These calculated values have been blurred a little, so none is exact

Crystal & Symmetry & System & Theory & Remark & Result \\
\hline
wurtzite AlN & P63mc & Ga on Al's site next to Sc on Al's site & approximate HSE06 & at or just beyond a band edge in HSE06 & acceptor ionization energy (0/−) 5.8 eV \\
monoclinic ordered Hf0.5Zr0.5O2 & Pc & La atom occupying a Zr lattice site adjacent to a Ti atom occupying a Hf lattice site, chemically ordered alloy & approximate HSE06 & the host may rearrange around La_Zr–Ti_Hf(+1) & (+/0) level relative to the valence band maximum 0.88 eV \\
3C-SiC & F-43m & Al on Si's site next to B on Si's site & approximate HSE06 & - & acceptor ionization energy (0/−) 0.7 eV \\
θ-Al2O3 & C2/m & vacancy of Al next to a vacancy of O & approximate HSE06 & - & (+/0) level relative to the valence band maximum 0.8 eV \\
baddeleyite-type hafnium oxide & - & In atom occupying a Hf lattice site adjacent to a Ta atom occupying a Hf lattice site & approximate HSE06 & - & (+/0) level relative to the valence band maximum 0.1 eV \\
hexagonal lanthanum oxide & - & La vacancy adjacent to an interstitial H atom & approximate HSE06 & the host may rearrange around v_La–H_i(0) & (0/2−) level relative to the valence band maximum 1.4 eV \\
quartz-type germanium dioxide & - & Al atom occupying a Ge lattice site adjacent to a N atom occupying an O lattice site & approximate HSE06 & - & (−/2−) level relative to the valence band maximum 4.04 eV \\
MgO (magnesium oxide) & - & Al atom occupying a Mg lattice site adjacent to a Sc atom occupying a Mg lattice site & approximate HSE06 & at or just beyond a band edge in HSE06 & (+/0) level relative to the valence band maximum 6.97 eV \\
GaN (gallium nitride) & - & Fe atom occupying a Ga lattice site adjacent to an interstitial F atom & approximate HSE06 & Fe_Ga–F_i(+1) can rearrange into a lower defect; Fe_Ga–F_i can rearrange into a lower defect & (+/0) level relative to the valence band maximum 0.08 eV \\
cubic Y2O3 & Ia-3 & Hf on Y's site next to N on O's site & approximate HSE06 & Hf_Y–N_O(+5) may not be converged & (5+/3+) level relative to the valence band maximum 0.83 eV \\
C-type scandium oxide & - & Sc vacancy & approximate HSE06 & - & (0/3−) level relative to the valence band maximum 1.76 eV \\
monoclinic zirconia & P21/c & C atom occupying an O lattice site adjacent to a Ta atom occupying a Zr lattice site & approximate HSE06 & - & (5+/−) level relative to the valence band maximum 2.95 eV \\